La18Ge6Bi4Sb3Te14 (Cmce), (001) surface by ML-r2SCAN+rVV10 => surface energy 0.67 J/m²
cubic BaSrZrPdO₆ (F4̄3m, cubic), (211) face by ML-r2SCAN => surface energy 1.61 J/m²
monoclinic Si₂S₃O (Cc, monoclinic), (131) face by ML-r2SCAN+rVV10 => surface energy 0.58 J/m²
triclinic calcium hafnium tin oxide Ca₂HfSnO₆ (P1, triclinic), (001) face by ML-r2SCAN => surface energy 1.38 J/m²
monoclinic LiZn₈InSe₇S₃ (P2/m, monoclinic), (010) face by ML-r2SCAN+rVV10 => surface energy 0.50 J/m²
orthorhombic Co-Cu compound CoCu₂ (Cmcm, orthorhombic), (001) face by ML-r2SCAN => surface energy 1.77 J/m²
orthorhombic Ag-Zn-Al compound Ag₂Zn₅Al (Pbam, orthorhombic), (110) face by ML-r2SCAN => surface energy 0.80 J/m²
orthorhombic Pd-Ga compound Pd₅Ga₃ (Pmma, orthorhombic), (001) face by ML-r2SCAN => surface energy 1.35 J/m²
orthorhombic KBaBiUO₇ (Imma, orthorhombic), (211) face by ML-r2SCAN => surface energy 0.88 J/m²
rhombohedral B₂O₃ (R3̄c, rhombohedral), (011̄5) face by ML-r2SCAN => surface energy 0.27 J/m²
rhombohedral thallium strontium rhodium oxide TlSr₃RhO₆ (R3̄c, rhombohedral), (112̄3) face by ML-r2SCAN => surface energy 1.18 J/m²
CdTe2I2 (C2/m), (001) surface by ML-r2SCAN => surface energy 0.06 J/m²
tetragonal silver aluminum sulfide AgAlS₂ (I4̄2d, tetragonal), (102) face by ML-r2SCAN => surface energy 0.60 J/m²
FeGe2Ni3Pt3 (Pmmm), (010) surface by ML-r2SCAN => surface energy 1.69 J/m²
monoclinic lithium mercury selenide Li₂HgSe₂ (P2₁/c, monoclinic), (011) face by ML-r2SCAN+rVV10 => surface energy 0.38 J/m²
cubic Y-Cd compound YCd (Pm3̄m, cubic), (110) face by ML-r2SCAN => surface energy 1.07 J/m²
NdMnCoSi2 (P4/nmm), (113) surface by ML-r2SCAN => surface energy 1.61 J/m²
orthorhombic Ta-Fe-Pt compound Ta₆Fe₅Pt (Immm, orthorhombic), (100) face by ML-r2SCAN => surface energy 2.53 J/m²
tetragonal CaZr₃C₂N₂ (P4̄m2, tetragonal), (001) face by ML-r2SCAN => surface energy 1.02 J/m²
rhombohedral lanthanum telluride La₂Te (R3̄m, rhombohedral), (0001) face by ML-r2SCAN => surface energy 0.69 J/m²
cubic Cr-Cu compound Cr₃Cu (Pm3̄m, cubic), (100) face by ML-r2SCAN => surface energy 2.07 J/m²
trigonal Fe₂TeO₆ (P31m, trigonal), (112̄0) face by ML-r2SCAN+D4 => surface energy 1.21 J/m²
monoclinic NdMoBO₆ (P2₁/c, monoclinic), (101̄) face by ML-r2SCAN+U+rVV10 => surface energy 0.77 J/m²
K2Cu4NiCoS5 (I-4m2), (100) surface by ML-r2SCAN+rVV10 => surface energy 0.64 J/m²
NaSbS2 (R-3), (13-44) surface by ML-r2SCAN => surface energy 0.23 J/m²
orthorhombic magnesium ruthenium antimonide Mg₅Ru₆Sb (Immm, orthorhombic), (100) face by ML-r2SCAN => surface energy 1.65 J/m²
triclinic As₄O₇S (P1̄, triclinic), (120) face by ML-r2SCAN+rVV10 => surface energy 0.19 J/m²
hexagonal Zr-Al compound Zr₅Al (P6̄2m, hexagonal), (213̄0) face by ML-r2SCAN => surface energy 1.86 J/m²
monoclinic PbMg₁₆Ba₇Te₈Se₁₆ (Pm, monoclinic), (111̄) face by ML-r2SCAN => surface energy 0.39 J/m²
orthorhombic Mg₃Nb₁₂Si₂P₆N₃ (Cmmm, orthorhombic), (010) face by ML-r2SCAN => surface energy 1.07 J/m²
tetragonal zirconium tungsten boride Zr₅W₄B₂ (P4/mbm, tetragonal), (001) face by ML-r2SCAN => surface energy 2.07 J/m²
Na2Cu2NpS4 (C2/m), (100) surface by ML-r2SCAN+rVV10 => surface energy 0.51 J/m²